Machine-learning estimates, not calculations

estimated r2SCAN predicts that K(Si) diffusing via V(Si) carrying total charge -2 in SiC (3C) has a migration barrier of 3.92 eV.